Machine-learning estimates, not calculations

| compound | system | theory | result |
|---|---|---|---|
| α-Al2O3 | interstitial Be next to interstitial C | ML-predicted HSE06 | binding energy (positive if they attract) (Be_i(+2) + C_i(-1) → Be_i–C_i(+1)) 2.51 eV |
| monoclinic HfO2 | S replacing an O atom paired with Y substituting for Hf | estimated HSE06 | pair binding energy at total charge +7 1.9 eV |